Surrogate-model predictions

Calculations on Li on the Zr sublattice paired with In substituting for Zr at nearest-neighbour distance in m-ZrO2 with estimated HSE06 (remark: shallow levels aren't counted) yield a position of the 0/-1 level above the VBM of 1.04 eV. With ML-estimated HSE06, we obtain for the first-neighbour pair formed by the Na-on-Al substitution and As substituting for N in wurtzite AlN (space group P63mc) (remark: shallow levels aren't counted) a transition level above valence band (-1/-2) of 3.05 eV. Calculations on the As_C-Cl_C complex in 4H-SiC with ML-predicted HSE06 (remark: shallow levels aren't counted) yield a transition level above valence band (+4/+3) of 1.32 eV. Calculations on a Cr interstitial next to interstitial Li in monoclinic HfO2 (space group P21/c) with ML-predicted HSE06 (remark: shallow levels aren't counted) yield a transition level above valence band (+4/+3) of 1.93 eV. Calculations on a P_O substitution paired with Zr at an Al site in θ-Al2O3 with estimated HSE06 (remark: shallow levels aren't counted) yield a thermodynamic charge transition level (+5/+4) from the valence band of 0.05 eV. With ML-predicted HSE06, we obtain for a Cu atom occupying a Ga site paired with a Cr_i interstitial in β-Ga2O3 (remark: shallow levels aren't counted) a transition level above valence band (+3/+2) of 0.51 eV.